Output of a DFT surrogate for real and hypothetical materials (not first-principles results):

Rh(001) on Ta3N5(110) (pseudobrookite structure); ML-r2SCAN+rVV10 with HSE06 band edges; φ_Bn 0.76 eV
Sn (100)/CaCO3 (10−14); ML-r2SCAN+rVV10 with HSE06 band edges; φ_Bn 3.68 eV
Ca (111)/YF3 (001); ML-r2SCAN+rVV10 with HSE06 band edges; φ_Bn 2.34 eV
Ni(001) on MgWO4(−111) (wolframite structure); ML-r2SCAN+rVV10 with HSE06 band edges; φ_Bn 0.94 eV
Ir (001)/YF3 (010); ML-r2SCAN+rVV10 with HSE06 band edges; φ_Bn 4.53 eV
Cu (001)/Bi2O3 (−101); ML-r2SCAN+rVV10 with HSE06 band edges; φ_Bn 1.40 eV
TiN (001)/LaInO3 (100); ML-r2SCAN+rVV10 with HSE06 band edges; φ_Bn 0.78 eV
Pb(111) on LaInO3(001) (orthorhombic perovskite structure); ML-r2SCAN+rVV10 with HSE06 band edges; φ_Bn 1.46 eV
TiAl (101)/α-cristobalite-type SiO2 (001); ML-r2SCAN+rVV10 with HSE06 band edges; φ_Bn 2.76 eV
Re(0001) on Zr-ended SrZrO3(101) (orthorhombic perovskite structure); ML-r2SCAN+rVV10 with HSE06 band edges; φ_Bn 2.01 eV
Nb (110)/BaWO4 (001); ML-r2SCAN+rVV10 with HSE06 band edges; φ_Bn 1.48 eV
Ir (111)/PbWO4 (101); ML-r2SCAN+rVV10 with HSE06 band edges; φ_Bn 2.38 eV
Ni(001) on Y2SiO5(001) (X2 oxyorthosilicate structure); ML-r2SCAN+rVV10 with HSE06 band edges; φ_Bn 3.26 eV
Mg (0001)/LaOBr (001); ML-r2SCAN+rVV10 with HSE06 band edges; φ_Bn 1.23 eV
Pt (111)/BeO (10−10); ML-r2SCAN+rVV10 with HSE06 band edges; φ_Bn 6.16 eV
W(110) on YPO4(100) (zircon structure); ML-r2SCAN+rVV10 with HSE06 band edges; φ_Bn 3.44 eV